Surrogate-model predictions

## orthorhombic YGe3(001) grown on cubic K2SnCl6(111)
surrogate r²SCAN+rVV10 results
remark: this method failed a lab check: work of separation
ideal work of separation: 0.52 J/m^2

## trigonal Ti2O(10-10) grown on tetragonal Ca4Bi2O(001)
surrogate r²SCAN+rVV10 results
remark: this method failed a lab check: work of separation
ideal work of separation: 1.85 J/m^2

## AgMg(110)/La-terminated La2SiO5(010) interface
surrogate r²SCAN+rVV10 results
remark: this method failed a lab check: a work of adhesion's change between two substrates
ideal work of separation: 0.89 J/m^2

## orthorhombic Pd7Se4(100) grown on monoclinic TaSe3(001)
surrogate r²SCAN+rVV10 results
ideal work of separation: 1.18 J/m^2